Estimated by a model fitted to DFT

Crystal	Method	Remark	Work of separation [J/m²]
monoclinic copper germanium sulfide (010)/rhombohedral calcium cyanamide (011̄2)	ML-r2SCAN+rVV10	-	0.96
Im-3m Fe(110) on I-42d CuInTe2(103)	ML-r2SCAN+rVV10	this method failed a lab check: work of separation	2.03